Surrogate-model predictions

At the surrogate r2SCAN+rVV10 level, P63/mmc Ti2AlC(0001) on Pbcn BiVO4(010) (remark: this method failed a lab check: work of separation) shows a work per unit area to separate the interface into two free surfaces of 3.6 J/m².